Estimated by a model fitted to DFT

Within ML-predicted HSE06, a complex of W on the Hf sublattice and a single Y atom replacing Hf at nearest-neighbour separation in o-HfO2 (Pca21) (remark: shallow levels aren't counted) is found to have a +1/0 charge-state transition energy above the VBM of 3.18 eV.